Estimated by a model fitted to DFT

{"compound": "GeO2", "space_group": "No. 152", "system": "diffusion of interstitial B, α-quartz, singly positive", "method": "ML-estimated DFT (r2SCAN)", "migration barrier [eV]": 1.81}
{"compound": "Ge", "space_group": "No. 227", "system": "diffusion of Ge-site Te via Ge vacancies, diamond-cubic, singly negative", "method": "ML-DFT (r2SCAN)", "migration barrier [eV]": 1.11}
{"compound": "Al2O3", "space_group": "No. 12", "system": "diffusion of interstitial Ge, θ-phase, doubly positive", "method": "ML-estimated DFT (r2SCAN)", "migration barrier [eV]": 0.85}